- ML Sb2Te3 supported on Zn(10-10): ML-r2SCAN+rVV10 unrelaxed work of separation 0.45 J/m²
- interface of AgNbO3 with KSb0.75Nb0.25O3, pseudomorphic on KNbO3(001): an ML model of a dielectric-dependent hybrid+SOC (remark: this method failed a lab check) electron barrier from the first layer into the second -0.34 eV
- Lu3CuSiSe7 [P63], La replacing Se (La_Se): an ML model of the study of a defect (r2SCAN, against HSE06's band edges) (remark: further charges may be stable) defect's formation energy in mid-gap, under the growth that favours it 3.98 eV
- interface of Ga0.1875In0.8125As with Zn0.5Mg0.5Se0.625Te0.375, pseudomorphic on Zn0.125Cd0.875Se(001): ML-HSE06+SOC (remark: this method failed a lab check) hole barrier from the first layer into the second 0.75 eV
- Ti5Si2N8 [R-3m], neutral N vacancy (V_N), in the nitrogen-rich limit: ML-r²SCAN defect formation energy 3.07 eV
- CaSi on InGaP2(110): ML-r²SCAN interface energy -0.48 J/m²
- melt-quenched amorphous Sb32P9Te59 (at.%): ML-r2SCAN+rVV10 (remark: a learned potential made the glass) density 5.66 g/cm³
- MgS [Fm-3m], vacancy-mediated S self-diffusion, ion charge: -2, path: the easiest: ML-HSE06 on a learned potential's paths migration barrier 1.75 eV
- BeAl2Ga6B2Se16 [P1]: ML-HSE06 predicted band gap 2.57 eV
- CuAl2Sn2P5 [P21212]: ML-r²SCAN electronic permittivity by r2SCAN 11.0
- interface of AlAs0.25P0.4375Sb0.3125 with MgS, pseudomorphic on ZnTe(001): ML-HSE06+SOC (remark: this method failed a lab check) electron barrier from the first layer into the second 0.51 eV
- Al4Ta2WMo2 [P-1]: ML-r²SCAN plasma frequency 3.16 eV